Estimates only: a machine-learned model predicted what each named method would give, and no value below is a calculation or measurement. Some random noise has been added.

Evaluating the relaxed work of separation (cost per unit area of detaching the film, with the impurity on the more favourable face) for the NiAl(110)/Co2Si-structured Ni₂Si(210) junction incorporating manganese at 8.9 atoms per nm² (remark: this method has passed no lab check, and failed one on pairs that react) with ML-r2SCAN+rVV10 gives about 3.5 J/m2.
Using ML-r2SCAN+rVV10, we find that the work of separation (relaxed, with the impurity staying on whichever surface gives the lower energy) for In(101) in contact with CrB-structured NbB(010) across an interface containing 9.6 atoms of fluorine per square nanometre (remark: this method has passed no lab check, and failed one on pairs that react) is about 0.89 J/m2.
Q: What is the ML-r2SCAN+rVV10 relaxed separation work for the Ru(0001)/spinel-structured MgGa₂O₄(001) junction incorporating a sheet density of 1.1e15 fluorine atoms per cm² (remark: this method failed a lab check: a work of adhesion's change between two substrates)? A: 0.8 J/m2.
Within ML-r²SCAN, the relaxed work of separation (cost per unit area of detaching the film, with the impurity on the more favourable face) for the Cu(001)/shcherbinaite-structured V₂O₅(001) interface with 13.1 sulfur atoms per square nanometre (remark: not checked against measurements) comes to about 0.03 J/m2.
The table lists the ML-r²SCAN relaxed film-substrate work of separation for Ni(111) bonded to scheelite-structured SrMoO₄(001) with 6.9e14 sulfur atoms per square centimetre in between (remark: not checked against measurements) as 0.0 J/m2.
If you need the film-substrate work of separation (including relaxation, with the impurity remaining on the surface where it is more stable) for the Sn(100)/rock salt-structured VN(001) boundary decorated with fluorine at 8.0 atoms per nm² (remark: this method has passed no lab check, and failed one on pairs that react), ML-r2SCAN+rVV10 gives about 1.1 J/m2.
The film-substrate work of separation (including relaxation, with the impurity remaining on the surface where it is more stable) that ML-r²SCAN assigns to an overlayer of Al(111) on B-terminated aluminium diboride-structured HfB₂(0001) with 11.8 oxygen atoms per square nanometre at the buried interface (remark: not checked against measurements) is 1.2 J/m2.
Modelling an overlayer of Cr(110) on rhombohedral oxyfluoride-structured YOF(0001) with 5.0e14 sulfur atoms per square centimetre at the buried interface (remark: this method failed a lab check: a work of adhesion's change between two substrates) with ML-r2SCAN+rVV10, one finds that the work of separation is 0.6 J/m2.
Question: For Ba(110) in contact with Zr-terminated aluminium diboride-structured ZrB₂(0001) across an interface containing boron at 0.83 monolayer coverage (remark: not checked against measurements), what is the relaxed work of separation (impurity left on the energetically preferred surface) in ML-r²SCAN? Answer: about 2.1 J/m2.
Based on ML-r²SCAN, the relaxed separation energy per unit area for the interface between In(101) and rock salt-structured LiF(001) containing a sheet density of 5.4e14 chlorine atoms per cm² (remark: not checked against measurements) is estimated at 0.3 J/m2.
In the ML-r²SCAN description of Ru(0001) bonded to Fe2P-structured Pd₂Si(11-21) with 5.6 magnesium atoms per square nanometre in between (remark: not checked against measurements), the relaxed separation energy per unit area is 3.1 J/m2.
ML-r²SCAN interfacial work of separation for Ag(001) on wurtzite-structured ZnO(10-10) with an amount of fluorine equivalent to 0.42 ML trapped beneath the film (remark: not checked against measurements): 0.75 J/m2.
In the case of the TiAl(101)/orthorhombic perovskite-structured CaZrO₃(001) interface after the addition of 1.3e15 boron atoms per square centimetre (remark: this method failed a lab check: a work of adhesion's change between two substrates), the relaxed adhesion energy (work per area to split the interface, minimized over which surface keeps the impurity) from ML-r2SCAN+rVV10 is 1.7 J/m2.
Going by ML-r2SCAN+rVV10, the interfacial work of separation (both surfaces relaxed, impurity retained by the one that binds it more strongly) for Ni(111)/rutile-structured SnO₂(100) with 5.8e14 atoms/cm² of oxygen between film and substrate (remark: this method failed a lab check: a work of adhesion's change between two substrates) should be 0.9 J/m2.
Entry for a layer of Ru(0001) on a substrate of HfO₂(001) (baddeleyite type) with an amount of nitrogen equivalent to 0.31 ML sandwiched between them (remark: not checked against measurements): ML-r²SCAN relaxed interfacial work of separation = 1.26 J/m2.
ML-r²SCAN relaxed work of adhesion for Nb(110) deposited over hydrogen at a coverage of 0.25 ML on scheelite-structured LiYF₄(101) (remark: not checked against measurements): 0.44 J/m2.
